# Estimates from a network trained on simulations

monolayer PbI2 on HfTe2 was studied in ML-r2SCAN+rVV10, where its work per unit area to rigidly separate the interface equals 0.20 J m-2.

Within ML-r2SCAN+rVV10, SnSe2 monolayer in contact with VSe2 is found to have a work per unit area to rigidly separate the interface of 0.25 J m-2.

PtSe2 monolayer in contact with NiAl(110) was studied in ML-r2SCAN+rVV10, where its work per unit area to rigidly separate the interface equals 1.09 J m-2.

h-BN monolayer in contact with RuAl(110) was studied in ML-r2SCAN+rVV10, where its work per unit area to rigidly separate the interface equals 0.40 J m-2.

monolayer MoSi2N4 on Bi(01-12) was studied in ML-r2SCAN+rVV10, where its work per unit area to rigidly separate the interface equals 0.29 J m-2.

MoS2 monolayer in contact with VN(100) was studied in ML-r2SCAN+rVV10, where its work per unit area to rigidly separate the interface equals 0.68 J m-2.

Within ML-r2SCAN+rVV10, SnSe2 monolayer in contact with Al(110) is found to have a work per unit area to rigidly separate the interface of 5.99 J m-2.

GaSe monolayer in contact with Au(110) was studied in ML-r2SCAN+rVV10, where its work per unit area to rigidly separate the interface equals 0.59 J m-2.